Properties predicted by machine learning (not first-principles results)

When Ga2NiS4 (space group No. 121) is calculated with ML-r²SCAN shifted to the HSE06 gap, the Abbe number is 11.1.

When FrCo(HPO4)2 (space group C2/c) is calculated with ML-r²SCAN+U shifted to the HSE06 gap, the Abbe number is 17.1.

We ran ML-r²SCAN shifted to the HSE06 gap on BeCdS2 (space group No. 8) and found that its Abbe number is 18.5.

When MgK2F4 (space group No. 55) is calculated with ML-r²SCAN shifted to the HSE06 gap, the Abbe number is 114.

We ran ML-r²SCAN shifted to the HSE06 gap on Mo3ThLi2O12 (space group No. 15) and found that its Abbe number is 27.7.

When Cu6H9N3O5S (space group No. 9) is calculated with ML-r²SCAN+rVV10 shifted to the HSE06 gap, the Abbe number is 13.2.

We ran ML-r²SCAN shifted to the HSE06 gap + spin-orbit coupling on YBiGeO5 (space group No. 15) and found that its Abbe number is 20.4.

When Cs2MgMnGe2F12 (space group R3) is calculated with ML-r²SCAN+U shifted to the HSE06 gap, the Abbe number is 52.8.

When Mo3Mg2K2O12 (space group No. 198) is calculated with ML-r²SCAN shifted to the HSE06 gap, the Abbe number is 32.2.

We ran ML-r²SCAN shifted to the HSE06 gap on Cu2GdNaF8 (space group No. 23) and found that its Abbe number is 74.

We ran ML-r²SCAN+U shifted to the HSE06 gap on Mn2Co2HgO8 (space group No. 1) and found that its Abbe number is 9.4.

When SrSHBr (space group No. 186) is calculated with ML-r²SCAN+rVV10 shifted to the HSE06 gap, the Abbe number is 31.7.